These calculated values have been blurred a little, so none is exact.

The value we adopt for the approximate PBE0 binding energy of the complex (positive if bound) for (Li(Ga)–V(O))•• formed from Li(Ga)× + V(O)•• of a substitutional Li impurity at the Ga site paired with an O vacancy (Li(Ga)–V(O)) in beta-Ga₂O₃ is about 1.05 eV.
For reference, the approximate r2SCAN binding energy of the complex (positive if bound) for (B(Si)–V(Si))× formed from B(Si)′ + V(Si)• for the B–vacancy pair (B(Si)–V(Si)) in Si is 0.68 eV.
Going by approximate HSE06, the binding energy of the complex (positive if bound) for E_F at midgap for a substitutional C impurity at the N site paired with a substitutional Ti impurity at the Si site (C(N)–Ti(Si)) in β-Si₃N₄ should be 0.17 eV.
Approximate HSE06 binding energy of the complex (positive if bound) for (Nb(Zr)–V(O))′′′ formed from Nb(Zr)′ + V(O)′ + e⁻ for a substitutional Nb impurity at the Zr site paired with an O vacancy (Nb(Zr)–V(O)) in monoclinic ZrO₂: about 0.5 eV.
The approximate PBE0 data give the binding energy of the complex (positive if bound) for (F(O)–Sc(Hf))• formed from F(O)• + Sc(Hf)× for a substitutional F impurity at the O site paired with a substitutional Sc impurity at the Hf site (F(O)–Sc(Hf)) in o-HfO₂ (No. 29) as about 0.0 eV.
As for Si on Hf's site next to a vacancy of Hf in HfSiO4 (I41/amd) (remark: the host may rearrange around Si_Hf–v_Hf(+2); the host may rearrange around v_Hf(+2)), the binding energy of the complex (positive if bound) for (Si(Hf)–V(Hf))•• formed from Si(Hf)× + V(Hf)•• with approximate r2SCAN comes out at about 2.5 eV.
For a system consisting of a substitutional O impurity at the N site paired with a substitutional O impurity at the N site (O(N)–O(N)) in h-BN, the approximate HSE06 binding energy of the complex (positive if bound) for (O(N)–O(N))•• formed from O(N)• + O(N)• is about -1.50 eV.
The predicted binding energy of the complex (positive if bound) for (N(O)–V(O))• formed from N(O)′ + V(O)•• for N on O's site next to a vacancy of O in monoclinic ZrO2 (P21/c), using approximate PBE0, is about 1.0 eV.
Based on approximate HSE06, the binding energy of the complex (positive if bound) for E_F at the VBM for a substitutional B impurity at the Al site paired with a substitutional Mg impurity at the Al site (B(Al)–Mg(Al)) in AlN is estimated at about 0.63 eV.
The approximate HSE06 prediction for the binding energy of the complex (positive if bound) for E_F at the VBM of As on Si's site next to C on Si's site in 4H-SiC (P63mc) is about -0.45 eV.
The binding energy of the complex (positive if bound) for E_F at midgap obtained with approximate HSE06 for a substitutional Hf impurity at the La site paired with a substitutional Sr impurity at the La site (Hf(La)–Sr(La)) in hexagonal La₂O₃ (No. 164) is 0.1 eV.
If you need the binding energy of the complex (positive if bound) for E_F at the CBM for As on Si's site next to Ga on Si's site in 4H-SiC (P63mc), approximate HSE06 gives about 0.8 eV.
The approximate PBE0 prediction for the binding energy of the complex (positive if bound) for (Mg(Zr)–Sr(Zr))′′ formed from Mg(Zr)× + Sr(Zr)′′ of a substitutional Mg impurity at the Zr site paired with a substitutional Sr impurity at the Zr site (Mg(Zr)–Sr(Zr)) in m-ZrO₂ (remark: the host may rearrange around Mg_Zr–Sr_Zr(-2)) is about 1.46 eV.
The approximate r2SCAN binding energy of the complex (positive if bound) for (Al(Y)–Hf(Y))• formed from Al(Y)× + Hf(Y)• for a substitutional Al impurity at the Y site paired with a substitutional Hf impurity at the Y site (Al(Y)–Hf(Y)) in cubic Y₂O₃ (No. 206) is about 0.04 eV.
At the approximate HSE06 level, the binding energy of the complex (positive if bound) for (As(C)–As(C))′ formed from As(C)× + As(C)× + e⁻ for As on C's site next to As on C's site in C (Fd-3m) (remark: As_C–As_C(-1) has rearranged away from the named sites; the host may rearrange around As_C–As_C(-1); As_C–As_C(-1) may not be converged) is about 1.93 eV.
Density functional theory with approximate HSE06 puts the binding energy of the complex (positive if bound) for (Sn(Ga)–W(In))•• formed from Sn(Ga)• + W(In)• for Sn on Ga's site next to W on In's site in InGaZnO4 (P2/m, an ordered alloy) (remark: Sn_Ga–W_In(+2) can rearrange into a lower defect) at about -0.4 eV.
Entry for a substitutional Ga impurity at the Si site paired with a substitutional Mg impurity at the Si site (Ga(Si)–Mg(Si)) in 4H-SiC: approximate r2SCAN binding energy of the complex (positive if bound) for (Ga(Si)–Mg(Si))× formed from Ga(Si)′ + Mg(Si)• = about 0.98 eV.
